Ti$_{6}$Al$_{7}$(10-11) in R-3m, no. 166 by ML-DFT (r2SCAN) -> r2SCAN-calculated adsorption energy E$_{ads}$ for OH -2.02 eV
melt-quenched amorphous S-Te-Ge-P (26 at.% Te, 11 at.% Ge and 2 at.% P, balance S) by ML-DFT (r2SCAN) (remark: a learned potential made the glass) -> DC dielectric constant 11.3